{"compound": "Sc4Al3Ge", "space_group": "Pmm2, No. 25", "system": "neutral Va_Al defect, under aluminum-rich conditions", "method": "ML-r²SCAN", "energy of formation [eV]": 1.89}
{"compound": "MoTe2", "space_group": "Pmn21", "system": "neutral Mo vacancy, Mo-rich", "method": "ML-r2SCAN+rVV10", "energy of formation [eV]": 2.80}
{"compound": "V6PtSi", "space_group": "Pm-3, No. 200", "system": "neutral Va_V defect, under vanadium-rich conditions", "method": "ML-r²SCAN", "energy of formation [eV]": 2.52}
{"compound": "Zr2Ta2Ni2Pt3", "space_group": "I4/mmm, No. 139", "system": "neutral Va_Ni defect, under nickel-rich conditions", "method": "ML-r²SCAN", "energy of formation [eV]": 1.82}
{"compound": "BiHgO2Cl", "space_group": "C2/m, No. 12", "system": "neutral Va_Hg defect, under mercury-rich conditions", "method": "ML-r²SCAN", "energy of formation [eV]": 3.10}
{"compound": "MgGeN2", "space_group": "Pna21, No. 33", "system": "neutral Va_Mg defect, under magnesium-rich conditions", "method": "ML-r²SCAN", "energy of formation [eV]": 7.04}
{"compound": "Pu5Ni2RhS10", "space_group": "R3m", "system": "neutral S vacancy, S-rich", "method": "ML-r2SCAN+rVV10", "energy of formation [eV]": 2.79}
{"compound": "ZrAgPt", "space_group": "F-43m", "system": "neutral Zr vacancy, Zr-rich", "method": "ML-r²SCAN", "energy of formation [eV]": 2.58}
{"compound": "Ba2YAg3", "space_group": "P63/mmc", "system": "neutral Ba vacancy, Ba-rich", "method": "ML-r²SCAN", "energy of formation [eV]": 1.34}
{"compound": "ScGaIr5Pd5", "space_group": "P212121", "system": "neutral Ir vacancy, Ir-rich", "method": "ML-r²SCAN", "energy of formation [eV]": 1.01}
{"compound": "HfAuZn", "space_group": "Cmcm, No. 63", "system": "neutral Va_Zn defect, under zinc-rich conditions", "method": "ML-PBEsol", "energy of formation [eV]": 1.38}
{"compound": "TaMoN2", "space_group": "P3m1, No. 156", "system": "neutral Va_Mo defect, under molybdenum-rich conditions", "method": "ML-r²SCAN", "energy of formation [eV]": 1.07}
{"compound": "La2C3", "space_group": "I-43d, No. 220", "system": "neutral Va_La defect, under lanthanum-rich conditions", "method": "ML-r²SCAN", "energy of formation [eV]": 2.47}
{"compound": "Nb2S3", "space_group": "C2/m", "system": "neutral Nb vacancy, Nb-rich", "method": "ML-r2SCAN+rVV10", "energy of formation [eV]": 2.74}
{"compound": "YTeF", "space_group": "P4/nmm, No. 129", "system": "neutral Va_F defect, under fluorine-rich conditions", "method": "ML-r²SCAN", "energy of formation [eV]": 6.18}
{"compound": "Cs6Ag3HgTa2Te12", "space_group": "Fddd, No. 70", "system": "neutral Va_Ag defect, under silver-rich conditions", "method": "ML-r2SCAN+rVV10", "energy of formation [eV]": 1.09}
{"compound": "TlSmS2O8", "space_group": "C2/m, No. 12", "system": "neutral Va_O defect, under oxygen-rich conditions", "method": "ML-r²SCAN", "energy of formation [eV]": 2.86}
{"compound": "Ag3V4O14", "space_group": "R-3m, No. 166", "system": "neutral Va_O defect, under oxygen-rich conditions", "method": "ML-r²SCAN", "energy of formation [eV]": -0.14}
{"compound": "TlNaS2", "space_group": "R-3m, No. 166", "system": "neutral Va_S defect, under sulfur-rich conditions", "method": "ML-r2SCAN+rVV10", "energy of formation [eV]": 1.29}
{"compound": "Sc2SiSe", "space_group": "I41/amd", "system": "neutral Sc vacancy, Sc-rich", "method": "ML-r²SCAN", "energy of formation [eV]": 4.30}
{"compound": "EuPd2P2", "space_group": "I4/mmm, No. 139", "system": "neutral Va_Eu defect, under europium-rich conditions", "method": "ML-r²SCAN", "energy of formation [eV]": 3.73}
{"compound": "BaTm6Ti7O24", "space_group": "P21/m, No. 11", "system": "neutral Va_O defect, under oxygen-rich conditions", "method": "ML-r²SCAN", "energy of formation [eV]": 5.59}
{"compound": "Sr2CuSi2O7", "space_group": "P-421m", "system": "neutral Cu vacancy, Cu-rich", "method": "ML-r²SCAN", "energy of formation [eV]": 3.14}
{"compound": "BaLi4Ge12", "space_group": "Im-3, No. 204", "system": "neutral Va_Ge defect, under germanium-rich conditions", "method": "ML-r²SCAN", "energy of formation [eV]": 1.45}
{"compound": "Sr2CuNi3P4", "space_group": "P4/mmm, No. 123", "system": "neutral Va_Ni defect, under nickel-rich conditions", "method": "ML-r²SCAN", "energy of formation [eV]": 1.06}
{"compound": "Ag2ScGaTe4", "space_group": "I-4, No. 82", "system": "neutral Va_Te defect, under tellurium-rich conditions", "method": "ML-r2SCAN+rVV10", "energy of formation [eV]": 2.48}
{"compound": "Nb4GaC2Te", "space_group": "P-6m2, No. 187", "system": "neutral Va_Nb defect, under niobium-rich conditions", "method": "ML-r²SCAN", "energy of formation [eV]": 2.09}
{"compound": "La2SnSe", "space_group": "R-3m", "system": "neutral Se vacancy, Se-rich", "method": "ML-r²SCAN", "energy of formation [eV]": 5.11}
{"compound": "Li12Ag36In5Te2", "space_group": "P-3, No. 147", "system": "neutral Va_Li defect, under lithium-rich conditions", "method": "ML-r²SCAN", "energy of formation [eV]": 1.18}
{"compound": "Au3VTe4", "space_group": "P-43m, No. 215", "system": "neutral Va_Au defect, under gold-rich conditions", "method": "ML-r2SCAN+rVV10", "energy of formation [eV]": 0.43}
{"compound": "K3Ba3AlNiAg4O8", "space_group": "P-1", "system": "neutral Ag vacancy, Ag-rich", "method": "ML-r²SCAN", "energy of formation [eV]": 0.64}
{"compound": "Ca6Ni2Pd", "space_group": "Immm, No. 71", "system": "neutral Va_Ca defect, under calcium-rich conditions", "method": "ML-r²SCAN", "energy of formation [eV]": 1.29}